Estimates for ideal, clean interfaces

Compound, Functional, Remark, Interfacial work of separation [J/m2]
fcc Co(100)/TaN(11-20) (P-62m) interface, estimated r2SCAN+rVV10, -, 3.1
Fm-3m CaF2(110) on Fm-3m K2PtCl6(110), estimated r2SCAN+rVV10, -, 0.2
Li(110) on a wolframite-structured MgWO4(−111) substrate, estimated r2SCAN+rVV10, this method failed a lab check: a work of adhesion's change between two substrates, 1.7
Pm-3m RuAl(110) on P6/mmm YB2(10-11), estimated r2SCAN+rVV10, -, 3.4
hexagonal BaAgP(10-10)/α-B6O(10-11) interface, estimated r2SCAN+rVV10, -, 1.9
Bi(0001) on LaPO4(010) (monazite structure), estimated r2SCAN+rVV10, this method failed a lab check: a work of adhesion's change between two substrates, 0.3
Pd(001) on a β-NaFeO2-structured LiGaO2(010) substrate, estimated r2SCAN+rVV10, this method failed a lab check: a work of adhesion's change between two substrates, 1.5
C2/m TiO(001) on P42/mnm MoO2(101), estimated r2SCAN+rVV10, -, 2.8
tetragonal Sn(110)/pyrite-type PdAs2(110) interface, estimated r2SCAN+rVV10, -, 1.5
hexagonal SrAgP(10-14)/orthorhombic NaAlF4(010) interface, estimated r2SCAN+rVV10, -, 0.4
TiSi2(001) (Cmcm)/TaN(10-10) (P-6m2) interface, estimated r2SCAN+rVV10, -, 2.3
Fm-3m Ir(110) on Fd-3m ScNi2(100), estimated r2SCAN+rVV10, -, 5.1
cubic Fe(110)/cubic ZrIr3(111) interface, estimated r2SCAN+rVV10, -, 5
orthorhombic W2C(010)/orthorhombic YGe(010) interface, estimated r2SCAN+rVV10, -, 3.3
Pnma IrGe(011) on Fm-3m NaBr(100), estimated r2SCAN+rVV10, this method failed a lab check: work of separation, 0.4
hexagonal AlB2(0001)/hexagonal Cr2AlC(0001) interface, estimated r2SCAN+rVV10, -, 5.2